Estimates for ideal, clean interfaces

[ML-r2SCAN+rVV10] YCuS₂ (100) on a Ba₂Bi₂O₅ (011) substrate: work of separation = 0.8 J/m²
[ML-r2SCAN+rVV10] ZrTe₂ (0001) on a ThRh₃ (100) substrate: work of separation = 2.05 J/m²
[ML-r2SCAN+rVV10] SrO (100) on a BiOI (001) substrate: work of separation = 0.32 J/m²
[ML-r2SCAN+rVV10] I4/mcm Nb5Si3(100) on Fm-3m GdSb(100): work of separation = 2.53 J/m²
[ML-r2SCAN+rVV10] Mg₃P₂ (110) on an AgGaS₂ (101) substrate: work of separation = 1.22 J/m²
[ML-r2SCAN+rVV10] La (001)/ruthenium diboride-type RuB₂ (110) (remark: this method has passed no lab check, and failed one on pairs that react): work of separation = 2.83 J/m²
[ML-r2SCAN+rVV10] Co₂AlSi₂ (11-20) on a Nb₃Sn (110) substrate: work of separation = 4.03 J/m²
[ML-r2SCAN+rVV10] TaP (103) on a TiO (001) substrate: work of separation = 2.37 J/m²
[ML-r2SCAN+rVV10] Pm-3m TmTl(110) on R-3 CaSnO3(01-12) (remark: this method failed a lab check: work of separation): work of separation = 2.28 J/m²
[ML-r2SCAN+rVV10] PtSb (10-10) on a cubic La₂O₃ (110) substrate (remark: this method failed a lab check: work of separation): work of separation = 1.08 J/m²
[ML-r2SCAN+rVV10] Cu (110) on a Cu₃VS₄ (110) substrate (remark: this method failed a lab check: work of separation): work of separation = 1.59 J/m²
[ML-r2SCAN+rVV10] P-3m1 Zr5Te6(10-10) on P-3m1 SrZn2P2(0001) (remark: this method failed a lab check: work of separation): work of separation = 0.64 J/m²